Machine-learning estimates, not calculations

We ran ML-HSE06 on interstitial F next to interstitial N in monoclinic HfO2 (P21/c) (remark: shallow levels aren't counted) and found that its (+2/+1) charge transition level above the VBM is 1.44 eV.
We ran ML-estimated HSE06 on P on Si's site next to S on C's site in 3C-SiC (F-43m) and found that its E$_b$ for P$_\text{Si}^{•}$ + S$_\text{C}^{••}$ + 2 e⁻ ⇌ (P$_\text{Si}$–S$_\text{C}$)$^{•}$ (positive = bound) is -0.18 eV.
When a vacancy–vacancy defect pair (V$_\text{Al}$–V$_\text{Al}$) in theta-Al$_2$O$_3$ (C2/m, No. 12) is calculated with ML-predicted HSE06, the E$_b$ for neutral defects (positive = bound) is 1.12 eV.
We ran ML-predicted HSE06 on an Al–Mn defect pair (Al$_\text{Si}$–Mn$_\text{i}$) in Si and found that its E$_b$ for Al$_\text{Si}$′ + Mn$_\text{i}^{••}$ ⇌ (Al$_\text{Si}$–Mn$_\text{i}$)$^{•}$ (positive = bound) is 1.2 eV.